Surrogate-model predictions

Formula  Space group  Case  Theory  Remark  Result
InP  -  defect pair of a Ba-on-In substitution and a F-on-P substitution  ML-predicted HSE06  -  binding energy (positive if they attract) (Ba_In(-1) + F_P(+2) → Ba_In–F_P(+1)) 1.79 eV
monoclinic ZrO₂  P2₁/c  defect pair of a Li-on-Zr substitution and a N-on-O substitution  surrogate HSE06  shallow levels aren't counted  transition level above valence band (+5/+4) 0.49 eV
wurtzite AlN  P63mc  Mg on Al's site next to Sn on Al's site  ML-predicted HSE06  -  binding energy (positive if they attract) (Fermi level at the conduction band's bottom) -0.32 eV
rutile TiO₂  -  defect pair of a Fe-on-Ti substitution and a Sr-on-Ti substitution  ML-estimated HSE06  shallow levels aren't counted  transition level above valence band (-3/-4) 3.22 eV
HfSiO4  I41/amd  N migration by the interstitial mechanism, zircon-type, charge -1  ML-HSE06  -  migration barrier 1.33 eV
InGaZnO₄  P2/m  defect pair of a P-on-Zn substitution and a Sr-on-In substitution, an ordered alloy  ML-estimated HSE06  -  binding energy (positive if they attract) (P_Zn(+1) + Sr_In(-1) → P_Zn–Sr_In(0)) 0.56 eV
rock-salt TiC  -  migration of the Fe_C–V_C pair  ML-predicted r2SCAN  -  migration barrier 4.43 eV
4H-SiC  -  migration of the W_C–V_C pair, 1+ charge state  estimated r2SCAN  -  migration barrier 4.92 eV
BN  F-43m  defect pair of an In-on-B substitution and the B vacancy  estimated HSE06  -  binding energy (positive if they attract) (Fermi level at the valence band's top) 1.77 eV
GaAs  -  migration of the Fe_Ga–V_Ga pair, 3- charge state  surrogate r2SCAN  -  migration barrier 1.96 eV
bixbyite Y₂O₃  -  defect pair of a B-on-Y substitution and Ni in an interstitial position  surrogate HSE06  shallow levels aren't counted  transition level above valence band (-1/-2) 5 eV
HfZrO₄  Pc  defect pair of a La-on-Hf substitution and Mn in an interstitial position, an ordered alloy  surrogate HSE06  -  binding energy (positive if they attract) (La_Hf(0) + Mn_i(+5) → La_Hf–Mn_i(+5)) 0.75 eV
rutile SnO2  P42/mnm  Be on Sn's site next to interstitial vanadium (V, which isn't a vacancy)  ML-HSE06  -  binding energy (positive if they attract) (between neutral defects) 6.17 eV
Ir  -  Fᵢ diffusion  ML-r2SCAN  -  migration barrier 1.37 eV
β-Si₃N₄  P6₃/m  defect pair of a Zr-on-Si substitution and Cr in an interstitial position  ML-predicted HSE06  shallow levels aren't counted  transition level above valence band (0/-1) 4.18 eV
alpha-quartz SiO2  P3221  Ge on Si's site next to interstitial Fe  ML-estimated HSE06  shallow levels aren't counted  transition level above valence band (-1/-2) 7.39 eV
ZnO  -  defect pair of a Mn-on-Zn substitution and a Te-on-O substitution  ML-HSE06  shallow levels aren't counted  transition level above valence band (+1/0) 1.29 eV
beta-Ga2O3  C2/m  In on Ga's site next to Sc on Ga's site  surrogate HSE06  -  binding energy (positive if they attract) (between neutral defects) 0.01 eV
wurtzite BeO  P63mc  P on O's site next to interstitial N  ML-HSE06  shallow levels aren't counted  transition level above valence band (-1/-2) 5.31 eV
monoclinic HfO₂  -  migration of the Re_Hf–V_Hf pair, 1- charge state  estimated r2SCAN  -  migration barrier 3.43 eV
bixbyite In2O3  Ia-3  Hf on In's site next to interstitial Na  ML-predicted HSE06  -  binding energy (positive if they attract) (Hf_In(+1) + Na_i(+1) → Hf_In–Na_i(+2)) -0.32 eV
zircon-type ZrSiO₄  -  defect pair of an In-on-Si substitution and a La-on-Si substitution  ML-HSE06  -  binding energy (positive if they attract) (In_Si(0) + La_Si(+2) → In_Si–La_Si(+2)) 0.26 eV
2H-MoS₂  P6₃/mmc  defect pair of a Sb-on-Mo substitution and a Si-on-Mo substitution  estimated HSE06  shallow levels aren't counted  transition level below conduction band (-1/-2) 0.67 eV
cuprite Cu₂O  -  Mnᵢ diffusion, neutral charge state  ML-estimated r2SCAN  -  migration barrier 0.52 eV